Rb4GeOsCl9F3 [P-3] by ML-r²SCAN+rVV10 → effective mass of a hole (m*h) 10.8 mₑ
AlIn2F5 [C2/c] by ML-r²SCAN+rVV10 → effective mass of a hole (m*h) 1.10 mₑ
CdRa3Si2O8 [P-3m1] by ML-r2SCAN → effective mass of a hole (m*h) 3.5 mₑ
C6H21Cl3N2 [P2_1] by ML-r²SCAN+rVV10 → effective mass of a hole (m*h) 12.8 mₑ
In2Ba2CaN4 [Cm] by ML-r2SCAN → effective mass of a hole (m*h) 1.43 mₑ
Zn2AuSbO6 [Pmna] by ML-r²SCAN+rVV10 → effective mass of a hole (m*h) 2.50 mₑ
DyHg2NaS4 [P1] by ML-r2SCAN → effective mass of a hole (m*h) 1.15 mₑ
K3Ti2Se9O7F9 [P-1] by ML-r2SCAN → effective mass of a hole (m*h) 5.5 mₑ
CdHgS2 [I-42d] by ML-r²SCAN+rVV10 → effective mass of a hole (m*h) 0.83 mₑ
LiGaGe2N4 [I-42m] by ML-r²SCAN+rVV10 → effective mass of a hole (m*h) 1.13 mₑ
Si18Ni2W2N14O17 [P1] by ML-r2SCAN → effective mass of a hole (m*h) 5.5 mₑ
ScTiRuO6 [P-31c] by ML-r2SCAN → effective mass of a hole (m*h) 3.9 mₑ